# Estimates from a network trained on simulations for possibly hypothetical materials (not simulated directly)

ML-r²SCAN+rVV10 gives amorphous Si–Zr–O–N (28.8 at.% Si, 8.1 at.% Zr, 41.6 at.% O and 21.5 at.% N) (remark: a learned potential made the glass) a density (d) of 3.24 g cm⁻³.
ML-r²SCAN+rVV10 gives amorphous As88Sr12 oxynitride with 60% N (remark: a learned potential made the glass) a density (d) of 4.47 g cm⁻³.
ML-r²SCAN+rVV10 predicts that amorphous Si–B–O–N (24.2 at.% Si, 16.8 at.% B, 29.5 at.% O and 29.5 at.% N) (remark: a learned potential made the glass) has a density (d) of 2.38 g cm⁻³.
ML-r²SCAN+rVV10 gives amorphous WSe (atomic ratio W:Se = 54:46) (remark: a learned potential made the glass) a density (d) of 11.17 g cm⁻³.
ML-r²SCAN+rVV10 predicts that amorphous Al14Y7Se79 (remark: a learned potential made the glass) has a density (d) of 4.26 g cm⁻³.
ML-r²SCAN+rVV10 predicts that amorphous Ta–Ca–O (22.1 at.% Ta, 11.4 at.% Ca and 66.6 at.% O) (remark: a learned potential made the glass) has a density (d) of 6.61 g cm⁻³.
ML-r²SCAN+rVV10 gives amorphous GeTeSe (atomic ratio Ge:Te:Se = 57:11:32) (remark: a learned potential made the glass) a density (d) of 5.03 g cm⁻³.
ML-r²SCAN+rVV10 gives amorphous InHfSeS (atomic ratio In:Hf:Se:S = 17:9:7:67) (remark: a learned potential made the glass) a density (d) of 4.07 g cm⁻³.
ML-r²SCAN+rVV10 predicts that amorphous Hf–La–Si–O (26.4 at.% Hf, 5.5 at.% La, 2.4 at.% Si and 65.8 at.% O) (remark: a learned potential made the glass) has a density (d) of 8.43 g cm⁻³.
ML-r²SCAN+rVV10 gives amorphous Hf39Si39Al22 oxynitride with 25% N (remark: a learned potential made the glass) a density (d) of 5.74 g cm⁻³.
ML-r²SCAN+rVV10 gives amorphous ZnAsTeSe (atomic ratio Zn:As:Te:Se = 13:20:52:15) (remark: a learned potential made the glass) a density (d) of 5.27 g cm⁻³.
ML-r²SCAN+rVV10 gives amorphous In–Hf–Ge–Ta–O (19.9 at.% In, 11.2 at.% Hf, 2.5 at.% Ge, 2.5 at.% Ta and 63.8 at.% O) (remark: a learned potential made the glass) a density (d) of 7.63 g cm⁻³.